Neural-network predictions.

We ran ML-r²SCAN+rVV10 on a-As17Ge15S46Si22 (remark: a learned potential made the glass) and found that its E-modulus is 22 GPa.